Estimates, from a fitted model

ML-estimated Debye temperature θ_D [kelvin]:
Li0.88Nb3N3.3O0.7, 463
Cs(SeO)2 (C2/m), 144
MnCuGe, 330
Mg1.27Ni0.73SiO4, 745
Pt2.8Rh1.2, 300
LuSnGa, 244
NaNi2Se2, 226
GaCo2 (P63/mmc), 390
V5BGe3, 546
YFeS2O (P4/nmm), 320
NbAg2P2O8, 300
Fe0.3La0.7, 151
Sb0.96As0.04, 208
Ca2Mn3As2O2, 299
Hf4Co2O, 223
Ca3CdCu2Sb4, 244
S2Ta5Pb9 (P4/nmm), 137
Si2AlN, 708
RbZnAs, 237
Mo3Bi7, 158
Hf2.51Ni2Sn0.49, 284
Zn4SO7, 380
Cr0.5Ru0.5, 431
Ce3Pt4Si4, 250